Neural-network predictions for known or invented materials (not first-principles results)

ML-r2SCAN+rVV10 with HSE06 band edges gives monolayer SnSe in contact with NiAl(110) (remark: this method failed a lab check) an n-type barrier height of 0.80 eV.
ML-r2SCAN+rVV10 with HSE06 band edges gives monolayer MoTe₂ in contact with AuIn₂(111) (remark: this method failed a lab check) an n-type barrier height of 0.53 eV.
ML-r2SCAN+rVV10 with HSE06 band edges gives monolayer PbI₂ in contact with PdTe₂ (remark: this method failed a lab check) an n-type barrier height of 0.51 eV.
ML-r2SCAN+rVV10 with HSE06 band edges gives monolayer SnS in contact with Ni(100) (remark: this method failed a lab check) an n-type barrier height of 0.69 eV.
ML-r2SCAN+rVV10 with HSE06 band edges gives monolayer PtS2 on Ir(111) (remark: this method failed a lab check) an n-type barrier height of 1.27 eV.
ML-r2SCAN+rVV10 with HSE06 band edges gives monolayer PtSe₂ in contact with CoSi₂(111) (remark: this method failed a lab check) an n-type barrier height of 0.89 eV.
ML-r2SCAN+rVV10 with HSE06 band edges predicts that monolayer WS₂ in contact with IrTe₂ (remark: this method failed a lab check) has an n-type barrier height of 1.10 eV.
ML-r2SCAN+rVV10 with HSE06 band edges gives monolayer Bi₂Se₃ in contact with NbC(100) (remark: this method failed a lab check) an n-type barrier height of -0.89 eV.
ML-r2SCAN+rVV10 with HSE06 band edges gives monolayer PtTe₂ in contact with RhTe₂ (remark: this method failed a lab check) an n-type barrier height of 0.74 eV.
ML-r2SCAN+rVV10 with HSE06 band edges gives monolayer ZrSe₃ in contact with Ir(111) (remark: this method failed a lab check) an n-type barrier height of 0.27 eV.
ML-r2SCAN+rVV10 with HSE06 band edges predicts that monolayer WSe₂ in contact with Zn(0001) (remark: this method failed a lab check) has an n-type barrier height of 0.72 eV.
ML-r2SCAN+rVV10 with HSE06 band edges predicts that monolayer BiOBr on As(0001) (remark: this method failed a lab check) has an n-type barrier height of -0.14 eV.